Machine-learning estimates, not calculations

Q: What does surrogate HSE06 give for the Mg_La-H_i pair in rhombohedral LaAlO3 (remark: shallow levels aren't counted)?
A: The ε(0/-2) − E_V is 4.64 eV.

Task: estimate the ML-predicted HSE06 result for In in place of one Ga atom paired with Te on the O site in crystalline InGaZnO4, with Ga and Zn ordered in rows (remark: shallow levels aren't counted).
Answer: transition level above valence band (+2/0) 1.16 eV

Task: estimate the ML-estimated HSE06 result for a W atom occupying a Hf site beside Al on the Hf site in HfZrO4 [Pc] (an ordered alloy) (remark: shallow levels aren't counted).
Answer: 0/-1 ionization level above the VBM 3.73 eV

Q: What does estimated HSE06 give for the 1NN complex of the Ca-on-Mo substitution with a single Ta atom replacing Mo in bulk 2H-MoS2 (remark: shallow levels aren't counted)?
A: The transition level above valence band (0/-1) is 0.21 eV.

Task: estimate the surrogate HSE06 result for the Te_Ge substitutional defect as a nearest neighbour of an extra K atom between lattice sites in diamond-cubic Ge [Fd-3m] (remark: shallow levels aren't counted).
Answer: transition level above valence band (+3/+1) 0.47 eV

Task: estimate the ML-HSE06 result for zirconium in place of one silicon atom next to interstitial nitrogen in α-quartz SiO2 (remark: shallow levels aren't counted).
Answer: transition level above valence band (+2/+1) 0.81 eV

Task: estimate the ML-HSE06 result for substitutional gallium on the oxygen sublattice paired with a Ti_Al substitution in α-Al2O3 (remark: shallow levels aren't counted).
Answer: transition level above valence band (+1/0) 3.32 eV

Task: estimate the ML-HSE06 result for an extra, interstitial oxygen atom beside a Zn_Ga substitution in β-Ga2O3 (remark: shallow levels aren't counted).
Answer: transition level for +2/+1 relative to the VBM 0.46 eV